Q: What does ML-r2SCAN give for Re$_{3}$O$_{5}$ (Pm, #6)?
A: The min(E$_{non}$-FM) − E$_{FM}$ is -9 meV per magnetic atom.

Q: What does ML-GW (G0W0@r2SCAN) give for YScCo2Se3S3 (P2/m, No. 10)?
A: The predicted band gap in the presence of spin-orbit coupling is 0.83 eV.

Task: estimate the ML-r2SCAN with HSE06 band edges result for Zr on Cd's site in BeCdSi2P4 (I-4) (in the growth that favours it most) (remark: further charges may be stable).
Answer: formation energy (charge -1, Fermi level at VBM) 4.85 eV

Task: estimate the ML-r2SCAN result for Zr$_{2}$CoAl$_{3}$ (P6$_{3}$/mmc, #194).
Answer: ρ 5.38 g/cc